| compound | symmetry | theory | result |
|---|---|---|---|
| Pd in Ta at 400 K | - | ML-r²SCAN | GB segregation free energy -0.57 eV |
| RaNb2O6 | C2221 | ML-r2SCANh | ε_inf 4.56 |